Machine-learning estimates, not calculations

According to estimated HSE06, the S_O substitutional defect adjacent to C at a site normally held by Hf in polar orthorhombic HfO2 has a stabilization energy of the pair in C_Hf(-5) + S_O(-1) → C_Hf–S_O(-6) of 1.9 eV.
At the surrogate HSE06 level, Al on Si's site next to Sb on C's site in 4H-SiC shows a binding energy of the neutral pair of 3.57 eV.
At the estimated HSE06 level, the nearest-neighbour configuration of a single C interstitial and a vacancy on the Al sublattice in α-Al2O3 (remark: shallow levels aren't counted) shows a ε(-2/-3) − E_V of 5.77 eV.
According to ML-estimated r2SCAN, Cr migration by the interstitial mechanism in ZrO2 (space group P42/nmc) (tetragonal, charge +3) has a migration barrier of 2.23 eV.
According to ML-estimated HSE06, a complex of F at a N site and a Ga interstitial in wurtzite GaN has a binding energy at E_F = the valence band's top of -2.47 eV.
According to ML-estimated HSE06, an extra Cr atom between lattice sites in the first coordination shell of Y on the Zr sublattice in HfZrO4 (space group Pc) (an ordered alloy) has a binding energy for Y_Zr(-1) + Cr_i(-2) → Y_Zr–Cr_i(-3) of -0.08 eV.